ML estimates (not first-principles results):

ML-r2SCAN, quasi-harmonic to first order run on Mg2ZnSeS2 (Cmc21) finished: mean linear thermal expansion at 300 K by r2SCAN = 6.1 10⁻⁶/K
ML-r2SCAN run on LaCdBiO4 (P21/c) finished: mean linear thermal expansion at 300 K = 7.5 ppm/K